compound  symmetry  system  functional  result
AgBi2TeO8  C2/m, #12  O vacancy diffusion, path: the easiest  ML-r2SCAN on a learned potential's paths  migration barrier 0.77 eV
Sc4Se3OCl4  P21/m  -  ML-r²SCAN  electronic permittivity by r2SCAN 5.18